# Neural-network predictions for possibly hypothetical materials

Task: estimate the ML-r2SCAN result for CaSiO3 in Pnma (temperature: 300).
Answer: lattice contribution to the thermal conductivity at 300 K (directional average, single isotope per element, r2SCAN + BTE) 11.5 W/(m·K)

Task: estimate the ML-r2SCAN result for TlSiCN in P3m1 (temperature: 300).
Answer: lattice contribution to the thermal conductivity at 300 K (directional average, single isotope per element, r2SCAN + BTE) 48 W/(m·K)

Task: estimate the ML-r2SCAN result for silver trifluoride in C2/c (temperature: 300 K).
Answer: isotopically pure lattice thermal conductivity 3.14 W/(m·K)

Q: What does ML-r2SCAN give for CsZn4P3 in P4/mmm (temperature: 300 K)?
A: The isotopically pure lattice thermal conductivity is 2.24 W/(m·K).

Q: What does ML-r2SCAN give for Ag2Mo3O9(SeO3) in P63 (temperature: 300 K)?
A: The isotopically pure lattice thermal conductivity is 1.20 W/(m·K).

Task: estimate the ML-r2SCAN+U result for Y4Zn2Ru3O16 in P-1 (at 300 K).
Answer: isotopically pure lattice thermal conductivity 3.01 W/(m·K)

Q: What does ML-r2SCAN+rVV10 give for Sn8Se7S in P-1?
A: The lattice contribution to the thermal conductivity at 300 K (directional average, single isotope per element, r2SCAN + BTE) is 1.60 W/(m·K).

Q: What does ML-r2SCAN+rVV10 give for Ba4As2O in I4mm?
A: The lattice contribution to the thermal conductivity at 300 K (directional average, single isotope per element, r2SCAN + BTE) is 0.97 W/(m·K).

Task: estimate the ML-r2SCAN result for LaCdB5O10 in P21/c.
Answer: lattice contribution to the thermal conductivity at 300 K (directional average, single isotope per element, r2SCAN + BTE) 3.7 W/(m·K)

Task: estimate the ML-r2SCAN result for Ba24FeZr5O36 in P1 (temperature: 300 K).
Answer: isotopically pure lattice thermal conductivity 1.22 W/(m·K)

Task: estimate the ML-r2SCAN+rVV10 result for Sr3Sn3Ge5O6 in C2 (temperature: 300 K).
Answer: isotopically pure lattice thermal conductivity 2.26 W/(m·K)

Q: What does ML-r2SCAN give for lanthanum arsenate in I41/amd (temperature: 300 K)?
A: The isotopically pure lattice thermal conductivity is 9.1 W/(m·K).

Q: What does ML-r2SCAN+U give for CaMgNb2NiO8 in P-1 (at 300 K)?
A: The isotopically pure lattice thermal conductivity is 3.7 W/(m·K).

Q: What does ML-r2SCAN+U give for Sr3NiO4 in R-3 (temperature: 300 K)?
A: The isotopically pure lattice thermal conductivity is 4.2 W/(m·K).

Q: What does ML-r2SCAN give for La3PdO6 in R-3 (temperature: 300 K)?
A: The isotopically pure lattice thermal conductivity is 5.1 W/(m·K).

Task: estimate the ML-r2SCAN result for C18H16BNO4 in Cc (at 300 K).
Answer: isotopically pure lattice thermal conductivity 1.34 W/(m·K)

Task: estimate the ML-r2SCAN+rVV10 result for SrCeAs2 in Fd-3m (temperature: 300).
Answer: lattice contribution to the thermal conductivity at 300 K (directional average, single isotope per element, r2SCAN + BTE) 9.8 W/(m·K)

Q: What does ML-r2SCAN give for LiAsO3 in R3c?
A: The lattice contribution to the thermal conductivity at 300 K (directional average, single isotope per element, r2SCAN + BTE) is 18.0 W/(m·K).

Task: estimate the ML-r2SCAN result for AlO(NO3) in P2/c (temperature: 300 K).
Answer: isotopically pure lattice thermal conductivity 2.66 W/(m·K)

Task: estimate the ML-r2SCAN result for Pa2GeO6 in Cc.
Answer: lattice contribution to the thermal conductivity at 300 K (directional average, single isotope per element, r2SCAN + BTE) 3.11 W/(m·K)

Q: What does ML-r2SCAN give for AuHf15O32 in P1 (at 300 K)?
A: The isotopically pure lattice thermal conductivity is 5.6 W/(m·K).

Task: estimate the ML-r2SCAN result for MgZn2TeO6 in R3 (temperature: 300 K).
Answer: isotopically pure lattice thermal conductivity 3.9 W/(m·K)

Q: What does ML-r2SCAN give for Y3AgGeS7 in P63 (temperature: 300 K)?
A: The isotopically pure lattice thermal conductivity is 1.61 W/(m·K).

Task: estimate the ML-r2SCAN result for weberite-type Y3TaO7 in C2221.
Answer: lattice contribution to the thermal conductivity at 300 K (directional average, single isotope per element, r2SCAN + BTE) 2.62 W/(m·K)

Task: estimate the ML-r2SCAN+rVV10 result for KNaBi2Te2S2 in P4/nmm (temperature: 300 K).
Answer: isotopically pure lattice thermal conductivity 1.19 W/(m·K)

Task: estimate the ML-r2SCAN result for ErNaO2 in R-3m.
Answer: lattice contribution to the thermal conductivity at 300 K (directional average, single isotope per element, r2SCAN + BTE) 9.5 W/(m·K)

Task: estimate the ML-r2SCAN result for Sn3Ge3N8 in R-3m (temperature: 300 K).
Answer: isotopically pure lattice thermal conductivity 27.8 W/(m·K)

Task: estimate the ML-r2SCAN+rVV10 result for Li2ZnGeS4 in I-4.
Answer: lattice contribution to the thermal conductivity at 300 K (directional average, single isotope per element, r2SCAN + BTE) 10.0 W/(m·K)

Q: What does ML-r2SCAN+rVV10 give for Cu2MnSnSe4 in I-4 (temperature: 300)?
A: The lattice contribution to the thermal conductivity at 300 K (directional average, single isotope per element, r2SCAN + BTE) is 4.9 W/(m·K).

Task: estimate the ML-r2SCAN+rVV10 result for ZnIn2SnSb4 in Pc.
Answer: lattice contribution to the thermal conductivity at 300 K (directional average, single isotope per element, r2SCAN + BTE) 9.0 W/(m·K)

Task: estimate the ML-r2SCAN result for Sr2CaMoO6 in P21/c (at 300 K).
Answer: isotopically pure lattice thermal conductivity 2.45 W/(m·K)

Task: estimate the ML-r2SCAN result for RbAl3SiSb2 in Ama2 (temperature: 300).
Answer: lattice contribution to the thermal conductivity at 300 K (directional average, single isotope per element, r2SCAN + BTE) 1.43 W/(m·K)